# Neural-network predictions

Q: What does ML-r2SCAN meta-GGA give for Ba6CoRh2Al (R3)?
A: The single-crystal elastic constant C11 is 31 GPa.

Q: What does ML-r2SCAN meta-GGA give for C22H14N4O4 (P-3)?
A: The Poisson ratio is 0.31.